Estimates for ideal, clean interfaces

formula; theory; remark; result
Ta(100) on hexagonal C(0001); ML-predicted r²SCAN+rVV10; -; separation work 1.54 J m-2
Hf(0001)/anti-CdI2-type Ta₂C(011̄2) stack; ML-predicted r²SCAN+rVV10; this method has passed no lab check, and failed one on pairs that react; ideal work of separation (W_sep) 4.01 J m-2
Fm-3m YB12(110) on P63/mmc Ti3AlC2(0001); ML-predicted r²SCAN+rVV10; -; separation work 5.35 J m-2
Au(111) on SiO₂(001) [P4₁2₁2]; ML-predicted r²SCAN+rVV10; this method failed a lab check: work of separation; separation work 0.99 J m-2
Bi₂O₂S(110) on Cu₂CdGeS₄(010); ML-predicted r²SCAN+rVV10; -; separation work 0.47 J m-2
YOF(0001) on AlP(111)A; ML-predicted r²SCAN+rVV10; -; separation work 1.16 J m-2
K(110) on Nb₄AlC₃(0001); ML-predicted r²SCAN+rVV10; -; separation work 0.87 J m-2
Pnna SnWO4(010) on Fm-3m Rb2Se(111); ML-predicted r²SCAN+rVV10; -; separation work 0.65 J m-2